Machine-learning estimates, not calculations

## SiO2(101) [I-42d] grown on TiS3(001)
surrogate r2SCAN+rVV10 results
work of separation: 0.64 J/m²

## InNbO4(110) grown on TiO2(101) [I4_1/amd]
surrogate r2SCAN+rVV10 results
work of separation: 1.26 J/m²

## Rb2Se3(110) grown on CaF2(111)
surrogate r2SCAN+rVV10 results
work of separation: 0.3 J/m²

## CoGe2(111) grown on Lu(0001)
surrogate r2SCAN+rVV10 results
work of separation: 3.27 J/m²